Crystal & Space group & Method & Result \\
\hline
Ga6 Ge3 Ni8 Sn3 Sr4 & P6̄m2, no. 187 & ML-r2SCAN meta-GGA & least unscreened plasma energy over polarisations 2.44 eV \\
Ca2 La2 O10 Tm2 Zr1 & P6₃/mmc, no. 194 & ML-r2SCAN meta-GGA & mean phonon frequency 296 cm-1 \\